Crystal & Space group & Theory & Remark & Result \\
\hline
MgSb$_3$Pd$_6$Rh & I-43m, #217 & ML-r2SCAN+rVV10 & - & bulk modulus 150 GPa \\
non-crystalline Y$_{16.2}$Si$_{15.9}$Zr$_4$O$_{64}$ & - & ML-r2SCAN+rVV10 & a learned potential made the glass & formation energy -3.47 eV/atom \\